Approximate values from a learned model for real and hypothetical materials (not simulated directly).

Calculations on Sr5CeZnSiS12 (P-1, no. 2) with ML-HSE06 yield an estimated electronic band gap of 1.82 eV.

Calculations on Ga2TiI8 (C2/c) with ML-r²SCAN+U+rVV10 (remark: without LO-TO splitting) yield a highest phonon wavenumber at q = 0 (without LO–TO splitting) of 249 cm-1.